{"compound": "C18H14P2O4Zn", "space_group": "C2/c, No. 15", "method": "ML-HSE06 hybrid DFT", "predicted bandgap [eV]": 4.5}